Machine-learning estimates, not calculations

surrogate r²SCAN+rVV10 run on Pm-3m AuZn(100) on Pm-3m MgAu(111) finished: separation work = 2.29 J/m^2
surrogate r²SCAN+rVV10 run on Sr(0001) (P6_3/mmc)/Pt(110) (Fm-3m) stack finished: separation work = 3.84 J/m^2
surrogate r²SCAN+rVV10 run on InSe(0001) (R3m)/SiO2(001) (I-42d) stack finished: separation work = 0.58 J/m^2
surrogate r²SCAN+rVV10 run on MoSi-terminated Mo3Si(001) (A15 structure) covered by V(110) (remark: this method has passed no lab check, and failed one on pairs that react) finished: ideal work of separation (W_sep) = 5 J/m^2
surrogate r²SCAN+rVV10 run on NdMg2(100) (Fd-3m)/CsF(100) (Fm-3m) stack (remark: this method failed a lab check: work of separation) finished: separation work = 0.73 J/m^2
surrogate r²SCAN+rVV10 run on Cr3C(011) (Pnma)/GaN(11-20) (P6_3mc) stack (remark: this method failed a lab check: work of separation) finished: separation work = 3.38 J/m^2
surrogate r²SCAN+rVV10 run on YCuS2(100) (Pnma)/RbLaO2(10-14) (R-3m) stack finished: separation work = 0.5 J/m^2
surrogate r²SCAN+rVV10 run on Mg(0001) (P6_3/mmc)/Ge(100) (Fd-3m) stack (remark: this method failed a lab check: work of separation) finished: separation work = 1.51 J/m^2
surrogate r²SCAN+rVV10 run on SrHg(110) (Pm-3m)/La2Hf2O7(110) (Fd-3m) stack (remark: this method failed a lab check: work of separation) finished: separation work = 0.92 J/m^2
surrogate r²SCAN+rVV10 run on Au(111) on HfSi(210) (FeB structure) (remark: this method has passed no lab check, and failed one on pairs that react) finished: ideal work of separation (W_sep) = 2.65 J/m^2
surrogate r²SCAN+rVV10 run on PtGe(001) (Pnma)/Zr5Te4(110) (I4/m) stack finished: separation work = 1.31 J/m^2
surrogate r²SCAN+rVV10 run on Cu(111) (Fm-3m)/Cs2GeF6(111) (Fm-3m) stack (remark: this method failed a lab check: work of separation) finished: separation work = 0.22 J/m^2